# Output of a DFT surrogate for possibly hypothetical materials (not first-principles results)

| compound | space group | functional | interband ε2 (1.5 eV) |
|---|---|---|---|
| YbMgH4 (ytterbium magnesium hydride) | C2/c, monoclinic | ML-r²SCAN | 3.43 |
| Ca2CuSn4 intermetallic | Amm2, orthorhombic | ML-r²SCAN | 21.6 |
| Nb6AuBi intermetallic | P6_3/m, hexagonal | ML-r²SCAN | 37.3 |
| Ca2Rh2N3Sn | Cm | ML-r²SCAN | 13.6 |
| Sc8Cu2Ru | C2/m | ML-r²SCAN | 24.5 |
| Sc30Bi6As4Pd2Rh3 | Cm, monoclinic | ML-r²SCAN | 19.2 |
| Rh2AlGe | Cmcm | ML-r²SCAN | 15.2 |
| CsSr2Ga8Au9 intermetallic | P3m1, trigonal | ML-r²SCAN | 25.0 |
| Fe5NiGa6 intermetallic | Cmmm, orthorhombic | ML-r²SCAN | 25.7 |
| Zn2IrGa intermetallic | P4/mmm, tetragonal | ML-r²SCAN | 12.1 |
| CaLa2Si | R-3m | ML-r²SCAN | 17.2 |
| LaCo2SnB (lanthanum cobalt tin boride) | I4mm, tetragonal | ML-r²SCAN | 18.5 |
| TiMn2Ag2Sb3 (titanium manganese silver antimonide) | P3m1, trigonal | ML-r²SCAN | 21.7 |
| Zr10MnBi6 | P-31m | ML-r²SCAN | 25.1 |
| La3Al8Ge4Bi4As3 | Pmmn, orthorhombic | ML-r²SCAN | 17.6 |
| ScCu4Au5 | P4/mmm | ML-r²SCAN | 12.7 |
| LaPd5Si3 (lanthanum palladium silicide) | Cmcm, orthorhombic | ML-r²SCAN | 22.8 |
| Zr4Mn20Cr21Ga7 intermetallic | Cmcm, orthorhombic | ML-r²SCAN | 26.7 |
| YIn3Si4Sn2 | P-6m2, hexagonal | ML-r²SCAN | 40.2 |
| ZrMn11B | C2/m | ML-r²SCAN | 31.1 |
| Pt4Ca2GeP3 | P-4m2, tetragonal | ML-r²SCAN | 17.9 |
| YPd14Sb | P4/mmm | ML-r²SCAN | 27.2 |
| Zr2Rh3Ir3 intermetallic | Pmmm, orthorhombic | ML-r²SCAN | 33.3 |
| ScVTa4 | C2/m | ML-r²SCAN | 25.2 |
| Dy3YAlPd intermetallic | R-3m, rhombohedral | ML-r²SCAN | 23.9 |
| Y3Pd2V9 intermetallic | Immm, orthorhombic | ML-r²SCAN | 32.8 |
| Ca2NiIrAs4 (calcium nickel iridium arsenide) | Amm2, orthorhombic | ML-r²SCAN | 16.5 |
| Ir4Rh2InAl intermetallic | R-3m, rhombohedral | ML-r²SCAN | 36.3 |
| Cr2Pd9Ag | P4/mmm | ML-r²SCAN | 26.0 |
| Ag4Y3SiSe8 | R-3m, rhombohedral | ML-r²SCAN | 1.99 |
| Ca2MgGa9 intermetallic | P4/mmm, tetragonal | ML-r²SCAN | 40.8 |
| Hf3Cu4Zn7 intermetallic | P3_212, trigonal | ML-r²SCAN | 30.1 |